Q: What does ML-r2SCAN, quasi-harmonic to first order give for RhPt2 (space group Cmcm, #63)?
A: The αV/3 at 300 K (r2SCAN) is 9.2 ×10⁻⁶ K⁻¹.

Q: What does ML-r2SCAN, quasi-harmonic to first order give for Mg2Mo3O8 (space group P63mc)?
A: The αV/3 at 300 K (r2SCAN) is 5.3 ×10⁻⁶ K⁻¹.

Task: estimate the ML-r2SCAN result for Mg2Mo (space group Pnma, #62).
Answer: average linear thermal expansion coefficient at 300 K 13.2 ×10⁻⁶ K⁻¹

Q: What does ML-r2SCAN, quasi-harmonic to first order give for Ga7TaThC3 (space group Cmcm, #63)?
A: The αV/3 at 300 K (r2SCAN) is 10.0 ×10⁻⁶ K⁻¹.

Q: What does ML-r2SCAN, quasi-harmonic to first order give for Sn8Ti13N7 (space group R3m, #160)?
A: The αV/3 at 300 K (r2SCAN) is 10.1 ×10⁻⁶ K⁻¹.

Q: What does ML-r2SCAN, quasi-harmonic to first order give for SiS3 (space group P-1)?
A: The αV/3 at 300 K (r2SCAN) is 18.7 ×10⁻⁶ K⁻¹.

Q: What does ML-r2SCAN give for Ti3GeC (space group Pm-3m, #221)?
A: The average linear thermal expansion coefficient at 300 K is 6.6 ×10⁻⁶ K⁻¹.

Task: estimate the ML-r2SCAN result for Zr6Sc4CoCu9B3W2 (space group Cmcm, #63).
Answer: average linear thermal expansion coefficient at 300 K 9.5 ×10⁻⁶ K⁻¹

Q: What does ML-r2SCAN give for Pd3Pt (space group Pm-3m, #221)?
A: The average linear thermal expansion coefficient at 300 K is 11.5 ×10⁻⁶ K⁻¹.

Task: estimate the ML-r2SCAN, quasi-harmonic to first order result for AuScGe (space group F-43m, #216).
Answer: αV/3 at 300 K (r2SCAN) 10.0 ×10⁻⁶ K⁻¹

Task: estimate the ML-r2SCAN result for Sr2CdWO6 (space group Fm-3m).
Answer: average linear thermal expansion coefficient at 300 K 10.5 ×10⁻⁶ K⁻¹

Q: What does ML-r2SCAN, quasi-harmonic to first order give for NbLaSr2O6 (space group P2_1/c, #14)?
A: The αV/3 at 300 K (r2SCAN) is 8.7 ×10⁻⁶ K⁻¹.

Task: estimate the ML-r2SCAN, quasi-harmonic to first order result for C17H16N4 (space group Pc).
Answer: αV/3 at 300 K (r2SCAN) 23.0 ×10⁻⁶ K⁻¹

Q: What does ML-r2SCAN give for Mo2Ti (space group Fd-3m, #227)?
A: The average linear thermal expansion coefficient at 300 K is 5.2 ×10⁻⁶ K⁻¹.

Task: estimate the ML-r2SCAN result for SnGa2Be2Mg3O10 (space group Cmc2_1, #36).
Answer: average linear thermal expansion coefficient at 300 K 6.7 ×10⁻⁶ K⁻¹

Task: estimate the ML-r2SCAN result for Tc2ULa2 (space group C2/c, #15).
Answer: average linear thermal expansion coefficient at 300 K 8.4 ×10⁻⁶ K⁻¹

Q: What does ML-r2SCAN give for Rb2Si2MoO12 (space group P2_1/c, #14)?
A: The average linear thermal expansion coefficient at 300 K is 19.4 ×10⁻⁶ K⁻¹.

Q: What does ML-r2SCAN give for Cr5B2 (space group Pmmn, #59)?
A: The average linear thermal expansion coefficient at 300 K is 7.0 ×10⁻⁶ K⁻¹.

Task: estimate the ML-r2SCAN result for Rh3S4 (space group C2/m, #12).
Answer: average linear thermal expansion coefficient at 300 K 8.7 ×10⁻⁶ K⁻¹

Task: estimate the ML-r2SCAN+rVV10, quasi-harmonic to first order result for AlLiP2S6 (space group P-31c, #163).
Answer: αV/3 at 300 K (r2SCAN) 15.5 ×10⁻⁶ K⁻¹

Q: What does ML-r2SCAN, quasi-harmonic to first order give for HfScC2N5 (space group P-1, #2)?
A: The αV/3 at 300 K (r2SCAN) is 6.6 ×10⁻⁶ K⁻¹.

Task: estimate the ML-r2SCAN+rVV10 result for Zn2Be2Mg2Te5Se (space group P6_3, #173).
Answer: average linear thermal expansion coefficient at 300 K 7.6 ×10⁻⁶ K⁻¹

Q: What does ML-r2SCAN give for Zn2Si2As3P (space group R-3, #148)?
A: The average linear thermal expansion coefficient at 300 K is 6.3 ×10⁻⁶ K⁻¹.

Task: estimate the ML-r2SCAN result for Ga3In2Al6As11 (space group Immm, #71).
Answer: average linear thermal expansion coefficient at 300 K 6.0 ×10⁻⁶ K⁻¹

Task: estimate the ML-r2SCAN result for Ti16VCo2Ir3 (space group C2/m).
Answer: average linear thermal expansion coefficient at 300 K 7.7 ×10⁻⁶ K⁻¹

Task: estimate the ML-r2SCAN, quasi-harmonic to first order result for VC (space group Fm-3m).
Answer: αV/3 at 300 K (r2SCAN) 7.9 ×10⁻⁶ K⁻¹

Q: What does ML-r2SCAN, quasi-harmonic to first order give for Rh2Ni5Cr5 (space group C2/m, #12)?
A: The αV/3 at 300 K (r2SCAN) is 11.1 ×10⁻⁶ K⁻¹.

Task: estimate the ML-r2SCAN, quasi-harmonic to first order result for Cd2Si2HgRh3 (space group P3m1, #156).
Answer: αV/3 at 300 K (r2SCAN) 12.9 ×10⁻⁶ K⁻¹

Task: estimate the ML-r2SCAN result for Hf7RuN8 (space group Fm-3m).
Answer: average linear thermal expansion coefficient at 300 K 6.9 ×10⁻⁶ K⁻¹

Q: What does ML-r2SCAN, quasi-harmonic to first order give for Ba3Mg5O8 (space group P4/mmm, #123)?
A: The αV/3 at 300 K (r2SCAN) is 13.2 ×10⁻⁶ K⁻¹.

Task: estimate the ML-r2SCAN result for Nb2Sn2C (space group R-3m).
Answer: average linear thermal expansion coefficient at 300 K 8.8 ×10⁻⁶ K⁻¹

Q: What does ML-r2SCAN give for Ca3Ge2 (space group P42/nmc)?
A: The average linear thermal expansion coefficient at 300 K is 15.6 ×10⁻⁶ K⁻¹.